crystal	space group	functional	E [GPa]
Al12Te2Pd12Pt17	P-1, No. 2	ML-DFT (r2SCAN)	143